Approximate values from a learned model for real and hypothetical materials:

crystal; theory; remark; separation work [J m⁻²]
cubic Mg2Sn (110) on top of cubic CaTe (100); ML-r²SCAN+rVV10; this method failed a lab check; 0.6